Estimates, from a fitted model

# ML-estimated fundamental gap [electron volts]; ML-estimated Debye temperature Θ_D [K]; ML-estimated compression modulus [GPa]
Fe0.99Te0.22Se0.78: 0.70 200 34.6
Zn₀.₉₃Co₀.₀₇O: 3.29 420 143
Na2Ba2PrIn7Se15: 1.97 190 33.6
BaAg₂Sn₀.₉₄Pb₀.₀₆Se₄: 1.37 160 34.5
LiGa6Ge (Cmce): 0.84 300 55
ZrAg₂Te₃O₆F₆: 3.62 230 35.4
Ru₀.₉Co₀.₁Si: 0.38 510 218
KGe₃P₃: 1.90 260 25.4
Cs₃Ni₃Hg₃Te₂I₁₁: 1.42 98 13.7
CuGa₀.₉₂Cr₀.₀₈O₂ (R-3m): 2.74 470 186
Mg₄Cd₃Ga₁₀S₂₂: 3.47 290 49.4
Cs2MnSb2O5: 2.53 190 28.9
CuHgSeI: 1.72 140 32.8
GaSb0.7As0.3: 0.68 290 62
KTaB₂O₆: 4.56 390 54
RbTi2Se6: 0.70 180 25.1
CsTi₀.₃₈W₁.₆₂O₆: 3.35 300 74
Ba₀.₂Sr₁.₈SiTe₂S₂: 2.21 210 36.1
Ga₂BaO₄: 4.99 360 82
Cu2Ir2O5F2: 0.62 300 146
SrMnGe₁.₈Sn₀.₂S₆: 2.45 260 39.8
K₂PdBr₆: 1.60 140 16.2
Hf₀.₁₅Ti₀.₈₅Se₂: 0.08 230 39.6
SrNd₄Ti₄O₁₅: 3.71 510 175
Sr₀.₂₆Pb₀.₇₄Se: 0.90 190 49.5
NiRhCl₆: 1.52 240 29.8
In₀.₄₉P₀.₅Ga₀.₅₁As₀.₅: 1.48 320 72
KB₃As₂S₁₀: 2.75 230 16.0
Mg₀.₄Ba₀.₆Ga₂Te₄: 1.37 180 26.8
Ag₂ZrF₂(SO₃)₂: 3.53 250 37.2
KAgBr₂: 3.63 160 22.8
TmCaInO₄: 4.71 430 145